Ca$_{3}$Si$_{2}$As$_{4}$ (space group C2/c), polonium dopant on a silicon site (Po$_{\mathrm{Si}}$); ML-HSE06 (remark: further charges may be stable); trap level E$_{t}$ − E$_{v}$ (0/1+): 0.83 eV
CaAs (space group P$\bar{6}$2m), sulfur dopant on an arsenic site (S$_{\mathrm{As}}$); ML-HSE06 (remark: further charges may be stable); trap level E$_{t}$ − E$_{v}$ (0/1+): 0.08 eV
PTO (space group P4mm), interstitial hydrogen (H$_{\mathrm{i}}$); ML-HSE06 (remark: further charges may be stable); trap level E$_{t}$ − E$_{v}$ (0/1+): 2.66 eV
SrZrN2 (space group P4/nmm), N vacancy; ML-r2SCAN with HSE06 band edges (remark: further charges may be stable); trap level E$_{t}$ − E$_{v}$ (0/1+): 2.23 eV
BaCu2O2 (space group I41/amd), Mg on Cu's site; ML-r2SCAN with HSE06 band edges (remark: further charges may be stable); trap level E$_{t}$ − E$_{v}$ (0/1+): 2.39 eV
Sr$_{2}$GaAsO$_{6}$ (space group I4/m), iodine dopant on an oxygen site (I$_{\mathrm{O}}$); ML-r2SCAN with HSE06 band edges (remark: further charges may be stable); trap level E$_{t}$ − E$_{v}$ (0/1+): 2.81 eV
Ca$_{3}$Si$_{8}$P$_{14}$ (space group P2$_{1}$/c), vacancy on the phosphorus sublattice (V$_{\mathrm{P}}$); ML-HSE06 (remark: further charges may be stable); trap level E$_{t}$ − E$_{v}$ (0/1+): 0.84 eV
Sr3ScGaAs2P2 (space group Cm), interstitial Ga; ML-r2SCAN+rVV10 with HSE06 band edges (remark: further charges may be stable); trap level E$_{t}$ − E$_{v}$ (0/1+): 1.04 eV
La2Pd2O5 (space group P42/m), interstitial H; ML-DD-RSH-CAM (remark: further charges may be stable); trap level E$_{t}$ − E$_{v}$ (0/1+): 2.64 eV
ErCuSe$_{2}$ (space group Pnma), chromium dopant on an erbium site (Cr$_{\mathrm{Er}}$); ML-DD-RSH-CAM (remark: further charges may be stable; 4f levels left out); trap level E$_{t}$ − E$_{v}$ (0/1+): 0.01 eV
RhSbSe (space group P2$_{1}$3), arsenic dopant on a selenium site (As$_{\mathrm{Se}}$); ML-HSE06 (remark: further charges may be stable); trap level E$_{t}$ − E$_{v}$ (0/1+): 0.08 eV
MgCd$_{2}$S$_{3}$ (space group Imm2), vanadium dopant on a magnesium site; ML-r2SCAN with HSE06 band edges (remark: further charges may be stable); trap level E$_{t}$ − E$_{v}$ (0/1+): 2.19 eV
Ca$_{2}$VN$_{3}$ (space group Cmce), vacancy on the vanadium sublattice (v$_{\mathrm{V}}$); ML-r2SCAN with HSE06 band edges (remark: further charges may be stable); trap level E$_{t}$ − E$_{v}$ (0/1+): 1.87 eV
arsenic tritelluride (space group C2/m), selenium dopant on an arsenic site (Se$_{\mathrm{As}}$); ML-r2SCAN+rVV10 with HSE06 band edges (remark: further charges may be stable); trap level E$_{t}$ − E$_{v}$ (0/1+): 0.44 eV
Mg$_{6}$Be$_{9}$In$_{2}$N$_{12}$ (space group P6$_{3}$mc), oxygen dopant on a nitrogen site (O$_{\mathrm{N}}$); ML-r2SCAN with HSE06 band edges (remark: further charges may be stable); trap level E$_{t}$ − E$_{v}$ (0/1+): 2.99 eV
Sr2ZnSe3 (space group Pnma), interstitial Se; ML-r2SCAN with HSE06 band edges (remark: further charges may be stable); trap level E$_{t}$ − E$_{v}$ (0/1+): 0.43 eV
BaReF$_{6}$ (space group R$\bar{3}$m), fluorine self-interstitial (F$_{\mathrm{i}}$); ML-r2SCAN with HSE06 band edges (remark: further charges may be stable); trap level E$_{t}$ − E$_{v}$ (0/1+): 0.77 eV
MgTa$_{2}$Ir$_{3}$Sb$_{3}$ (space group Cc), sulfur dopant on an antimony site (S$_{\mathrm{Sb}}$); ML-r2SCAN with HSE06 band edges (remark: further charges may be stable); trap level E$_{t}$ − E$_{v}$ (0/1+): 1.09 eV
C$_{4}$H$_{12}$BrN (space group P4/nmm), vacancy on the nitrogen sublattice (V$_{\mathrm{N}}$); ML-r2SCAN with HSE06 band edges (remark: further charges may be stable); trap level E$_{t}$ − E$_{v}$ (0/1+): 1.99 eV
Ga$_{8}$As$_{7}$P (space group F$\bar{4}$3m), sulfur dopant on a phosphorus site (S$_{\mathrm{P}}$); ML-r2SCAN with HSE06 band edges (remark: further charges may be stable); trap level E$_{t}$ − E$_{v}$ (0/1+): 1.46 eV
LaY$_{8}$N$_{9}$ (space group Pmmn), oxygen dopant on a nitrogen site (O$_{\mathrm{N}}$); ML-DD-RSH-CAM (remark: further charges may be stable); trap level E$_{t}$ − E$_{v}$ (0/1+): 1.16 eV
Ga$_{4}$TiO$_{8}$ (space group C2/m), cerium dopant on a gallium site (Ce$_{\mathrm{Ga}}$); ML-HSE06 (remark: further charges may be stable); trap level E$_{t}$ − E$_{v}$ (0/1+): 3.25 eV
barium tritelluride (space group P$\bar{4}$2$_{1}$m), vacancy on the tellurium sublattice (V$_{\mathrm{Te}}$); ML-HSE06 (remark: further charges may be stable); trap level E$_{t}$ − E$_{v}$ (0/1+): 0.34 eV
triclinic CaGe$_{2}$O$_{5}$, germanium self-interstitial (Ge$_{\mathrm{i}}$); ML-HSE06 (remark: further charges may be stable); trap level E$_{t}$ − E$_{v}$ (0/1+): 3.74 eV